Estimates, from a fitted model

ML-estimated bandgap [eV]:
La3AsBr2O5: 4.12
VY(SO4)2: 2.78
In0.32Ga0.68Sb0.49As0.51: 0.54
InCuSBa: 1.21
PbTe0.81Se0.19: 0.24
Cu0.9Zn0.1F2: 3.76
Sn3P0.85Sb0.15O5F: 3.39
Nd0.7La0.3GaO3: 4.57